Surrogate-model predictions

1. monoclinic ZrO2, C atom occupying an O site next to a Fe interstitial: surrogate HSE06 (remark: shallow levels aren't counted) 0/-1 level, VBM-referenced 3.36 eV
2. bulk 2H-MoS2, substitutional O on the S sublattice next to a Mn atom at an interstitial site: estimated HSE06 (remark: shallow levels aren't counted) thermodynamic +1/0 level above the valence band 1.22 eV
3. baddeleyite-type HfO2, first-neighbour pair formed by Sn substituting for Hf and an interstitial H atom: ML-HSE06 (remark: shallow levels aren't counted) ε(+1/-1) above the valence band maximum 3.9 eV
4. 4H-SiC (space group P63mc), Bi_Si substitutional defect and a single B atom replacing Si on neighbouring sites: ML-estimated HSE06 (remark: shallow levels aren't counted) location of ε(0/-2) above the valence band edge 2.8 eV
5. θ-Al2O3, O monovacancy immediately neighbouring interstitial Cr: ML-predicted HSE06 (remark: shallow levels aren't counted) +4/+3 level, VBM-referenced 1.59 eV
6. cubic GaAs, Ag in place of one Ga atom next to a Fe_Ga substitution: ML-HSE06 (remark: shallow levels aren't counted) ε(-2/-3) above the valence band maximum 1.12 eV
7. α-quartz SiO2 (space group P3221), Br on O's site next to Ge on Si's site: surrogate HSE06 (remark: shallow levels aren't counted) 0/-1 ionization level above the VBM 5.52 eV
8. wurtzite GaN (space group P63mc), interstitial Co directly beside the Ca-on-Ga substitution: ML-predicted HSE06 (remark: shallow levels aren't counted) thermodynamic charge transition level (+2/+1) from the valence band 0.52 eV